Machine-learning estimates, not calculations

I4/mmm TiH₂ (101) on top of P2₁3 CoSi (111) by ML-predicted r2SCAN+rVV10 -> work of separation 3.29 J/m²